amorphous Al–Zr–Hf–Si–O–N (27.1 at.% Al, 8.5 at.% Zr, 3.4 at.% Hf, 3.4 at.% Si, 31.2 at.% O and 26.6 at.% N) by ML-DFT (r2SCAN) (remark: a learned potential made the glass) → static relative permittivity ε_r 14
Cu (100)/BaCu₂Se₂ (100) contact by ML-r²SCAN+rVV10 with HSE06 band edges (remark: this method failed a lab check) → barrier height Φ_Bn 0.9 eV
MgPd on β-Ga2O3(100) by ML-DFT (r2SCAN) → interfacial energy γ -1.7 J/m^2
Ca1 Ga2 (P6₃/mmc, hexagonal), (0001) surface plane by ML-DFT (r2SCAN) → specific surface energy 0.9 J/m^2
C6H6ClNO2S (Cc), neutral O vacancy, O-rich by ML-r²SCAN+rVV10 → formation enthalpy 1.7 eV
In₀.₃₁₂₅Ga₀.₆₈₇₅As₀.₁₂₅Sb₀.₈₇₅/AlSb heterojunction, strained to GaSb (110) by ML-HSE06 + SOC (remark: this method failed a lab check) → ΔE_c (second layer relative to the first layer) 0.6 eV
Ni1 Ru1 Si2 Y1 (I4̄m2, tetragonal) by ML-DFT (r2SCAN) → modulus of rigidity (G) 95 GPa
TiSe₂ contact to ML GaSe by ML-r²SCAN+rVV10 with HSE06 band edges (remark: this method failed a lab check) → barrier height Φ_Bn 2.0 eV